Estimates, from a fitted model

For each compound: ML-estimated electron affinity [eV]; ML-estimated bulk modulus [GPa]; ML-estimated thermal conductivity [W m⁻¹ K⁻¹]; ML-estimated bandgap [electronvolts]; ML-estimated formation enthalpy [eV/at.]
Ga6As5P | 4.13, 77, 12, 1.62, -0.44
Ce3N5 | 2.45, 140, 6.3, 1.44, -1.55
KPdC3Se3N3 | 3.42, 12, 1.8, 2.55, 0.09
Ca2FeS3 | 3.01, 59, 2.0, 1.41, -1.72
Rb2LiRh(CN)6 | 1.71, 21, 1.9, 6.36, -0.22